Formula & Theory & Remark & Electron barrier [eV] \\
\hline
Ge(110) covered by Pt₃Zn & ML-r2SCAN with HSE06 band edges & this method failed a lab check & 0.64 \\
ScRh on GaN(10-10) & ML-r2SCAN with HSE06 band edges & this method failed a lab check & 0.63 \\
AlGaN₂(0001̄) covered by Ru & ML-r2SCAN with HSE06 band edges & this method failed a lab check & 2.15 \\
BeTe(001) covered by OsO₂ & ML-r2SCAN with HSE06 band edges & this method failed a lab check & 2.31 \\
SiGe(100) covered by Zr₃Au & ML-r2SCAN with HSE06 band edges & this method failed a lab check & 0.42 \\
ZnO(0001̄) covered by Ta₃B₄ & ML-r2SCAN with HSE06 band edges & this method failed a lab check & 0.05 \\
Y2C on InGaAs2(001) & ML-r2SCAN with HSE06 band edges & this method failed a lab check & -0.43 \\
Si(111) covered by Ta₂Co & ML-r2SCAN with HSE06 band edges & this method failed a lab check & 0.52 \\
ZrNi3 on ZnTe(001) & ML-r2SCAN with HSE06 band edges & this method failed a lab check & 1.15 \\
ScPd on ZnSe(110) & ML-r2SCAN with HSE06 band edges & this method failed a lab check & 0.53 \\
c-BN(110) covered by Zr₃Ir & ML-r2SCAN with HSE06 band edges & this method failed a lab check & 3.15 \\
Pd2As on α-Ga2O3(0001) & ML-r2SCAN with HSE06 band edges & this method failed a lab check & 2.03 \\